Learned estimates of DFT results for real and hypothetical materials.

Lu3GaWO6S3 in P63/m / ML-hybrid DFT (HSE06) / estimated E<sub>gap</sub>: 2.29 eV
orthorhombic GaB<sub>31</sub>N<sub>32</sub> in Imm2, #44 / ML-HSE06+D3 / estimated E<sub>gap</sub>: 5.11 eV
orthorhombic LaGa<sub>3</sub>O<sub>6</sub> in Cmc2<sub>1</sub>, #36 / ML-DD-r2SCANH with spin-orbit coupling / estimated E<sub>gap</sub>: 5.88 eV
triclinic Pb<sub>16</sub>Hf<sub>3</sub>MoO<sub>40</sub> in P1, #1 / ML-hybrid DFT (HSE06) / estimated E<sub>gap</sub>: 0.58 eV
tetragonal NiCrBiS<sub>4</sub> in I4mm, #107 / ML-hybrid DFT (HSE06) / estimated E<sub>gap</sub>: 0.30 eV
triclinic C<sub>6</sub>H<sub>4</sub>BaGe<sub>2</sub>O<sub>5</sub> in P-1, #2 / ML-hybrid DFT (HSE06) / estimated E<sub>gap</sub>: 4.80 eV
monoclinic Cs<sub>3</sub>RbHg<sub>3</sub>S<sub>2</sub>Cl<sub>6</sub> in C2/c, #15 / ML-G0W0 with spin-orbit coupling / estimated E<sub>gap</sub>: 4.81 eV
orthorhombic ordered KScMnTe<sub>2.25</sub>S<sub>0.75</sub> in Cmcm, #63 / ML-hybrid DFT (HSE06) / estimated E<sub>gap</sub>: 1.72 eV
rhombohedral As<sub>2</sub>P<sub>4</sub>O<sub>9</sub> in R-3c, #167 / ML-G0W0 with spin-orbit coupling / estimated E<sub>gap</sub>: 7.22 eV
rhombohedral LiAg<sub>2</sub>AlF<sub>6</sub> in R-3, #148 / ML-hybrid DFT (HSE06) / estimated E<sub>gap</sub>: 4.57 eV
monoclinic CsInGe<sub>2</sub>O<sub>6</sub> in C2/c, #15 / ML-hybrid DFT (HSE06) / estimated E<sub>gap</sub>: 4.24 eV
TlY2BiO7 in P21/c / ML-G0W0 with spin-orbit coupling / estimated E<sub>gap</sub>: 2.47 eV
tetragonal Ag<sub>2</sub>MgGeTe<sub>4</sub> in I-4, #82 / ML-hybrid DFT (HSE06) / estimated E<sub>gap</sub>: 1.10 eV
monoclinic Ba<sub>2</sub>GaSi in P2<sub>1</sub>/m, #11 / ML-hybrid DFT (HSE06) / estimated E<sub>gap</sub>: 0.00 eV
GaMoI₄ in #15 / ML-hybrid DFT (HSE06) / estimated E<sub>gap</sub>: 2.27 eV
ThAgAsO in I4/mmm / ML-hybrid DFT (HSE06) / estimated E<sub>gap</sub>: 0.28 eV